Estimates, from a fitted model

# ML-estimated Young's modulus [gigapascals]
Ta2NO, 370
Sn5Mg6, 54
Ti0.54Ta0.38N0.0048Nb0.0752C, 518
TmNO4, 90
V10Ti3Sn3Ru6Fe6, 240
Hf0.39Nb0.61B2, 541
cubic K1.5Na1.5Sb (space group Fm-3m), 30
Hf0.17Ti0.83, 120